Surrogate-model predictions

| crystal | theory | remark | result |
|---|---|---|---|
| Im-3m Na(110) on Fm-3m NaBr(100) | estimated r2SCAN+rVV10 | this method failed a lab check: work of separation | separation work 0.2 J m⁻² |
| XeF2(101) on a PtAs2(110) substrate | estimated r2SCAN+rVV10 | - | separation work 0.7 J m⁻² |
| Ti(0001) on a KErS2(0001) substrate | estimated r2SCAN+rVV10 | this method failed a lab check: work of separation | separation work 0.4 J m⁻² |
| YB12(110) on an AlSb(110) substrate | estimated r2SCAN+rVV10 | this method failed a lab check: work of separation | separation work 1.7 J m⁻² |
| PdCoO2(0001) on an Ag3AsS4(010) substrate | estimated r2SCAN+rVV10 | this method failed a lab check: work of separation | separation work 2.6 J m⁻² |
| TiAl-terminated antiperovskite-type Ti3AlN(001) covered by Na(110) | estimated r2SCAN+rVV10 | this method has passed no lab check, and failed one on pairs that react | ideal work of separation (W_sep) 1 J m⁻² |
| NiSi(001) on a LaSb(100) substrate | estimated r2SCAN+rVV10 | - | separation work 1.7 J m⁻² |
| Mo(110) on a FeAl3Si2(100) substrate | estimated r2SCAN+rVV10 | - | separation work 3.8 J m⁻² |